All results below come from a machine-learned surrogate that estimates what the named method would give; none is a calculation or measurement. Some random noise has been added.

Q: What is the surrogate HSE06 complex binding energy (neutral pair from neutral constituents, positive if bound) for the Ca_Ge–Mg_Ge center in diamond-cubic Ge (Fd-3m)? A: about 2.7 eV.
In the surrogate HSE06 description of a complex of a Zn-on-Si substitution and a Pt interstitial (Zn_Si–Ptᵢ) in zinc blende Si₀.₅Ge₀.₅ (F4̄3m, an ordered alloy), the binding energy (positive if they attract) (between neutral defects) is 1.5 eV.
In this work, the energy of segregation (dopant at the optimal interface site minus dopant in the semiconductor) for the nitrogen-on-Si substitution at the Ti/Si (110) interface (remark: an idealized interface) at the surrogate r²SCAN level is -2.8 eV.
For a complex of substitutional Ta and a Fe interstitial in α-Ge, the surrogate HSE06 binding energy (positive if they attract) (between neutral defects) is 2.2 eV.
The surrogate r²SCAN number for the best-site segregation energy (interface minus semiconductor interior) of lithium at an interstitial site at the junction of Ta0.7Ga0.3O2.2 and Si (100) (remark: an idealized interface; a learned potential made the glass) is about -1.7 eV.
If you need the binding energy (positive if they attract) (between neutral defects) for a S substitutional on F next to an As substitutional on Ca in cubic CaF2 (Fm-3m), surrogate HSE06 gives 6.5 eV.
Modelling the Li (110)/Nb-terminated NbB2 (0001) stack with a sheet density of 1.1e15 aluminum atoms per cm² between the layers (remark: not checked against measurements) with surrogate r²SCAN, one finds that the relaxed interfacial work of separation is about 1.9 J m-2.
The surrogate r²SCAN prediction for the interface segregation energy (referenced to the dopant inside the semiconductor, negative if the best interface site attracts it) of an interstitial fluorine atom at the interface between Ru and Ge (110) (remark: an idealized interface) is -0.97 eV.
System: Bi (0001) deposited over sulfur at 2.8 atoms per nm² on MoSi2 (101) (remark: this method has passed no lab check, and failed one on pairs that react); functional: surrogate r2SCAN+rVV10; impurity-modified work of separation: 0.6 J m-2.
The table lists the surrogate r2SCAN+rVV10 relaxed interfacial work of separation for Sn (100) bonded to Ni2Si (210) with 9.7 atoms/nm² of boron in between (remark: this method has passed no lab check, and failed one on pairs that react) as about 1.3 J m-2.
For reference, the surrogate HSE06 pairing energy (energy released on pairing) for neutral defects for a pair made of a substitutional W impurity and a substitutional Pt impurity in diamond cubic Si (Fd-3m) is about 0.91 eV.
Applied to the Te_Ge–Ca_Ge pair in diamond-cubic Ge (Fd-3m), surrogate HSE06 gives the binding energy of the complex (positive = bound) for neutral pair from neutral constituents as 2.35 eV.
The entry for a Ca dopant on a Ge site adjacent to a Cl dopant on an O site (Ca_{Ge}–Cl_{O}) in quartz-type GeO₂ records the surrogate HSE06 binding energy for neutral pair from neutral constituents (> 0 is attractive) as about 5.65 eV.
Based on surrogate HSE06, the pairing energy (isolated defects minus complex) for neutral pair from neutral constituents for Co_i–S_i in indium(III) phosphide (InP) is estimated at 1.3 eV.
We consider the Be-Ti pair ($\mathrm{Be_{Sr}}$–$\mathrm{Ti_{i}}$) in tetragonal SrTiO$_3$ (I4/mcm), for which the surrogate HSE06 association energy for neutral pair from neutral constituents (positive means attraction) is about 3.26 eV.
As for a vacancy of Si next to interstitial Co in Si2N2O (Cmc21), the binding energy (neutral pair from neutral constituents, energy released on pairing) with surrogate HSE06 comes out at 9.3 eV.
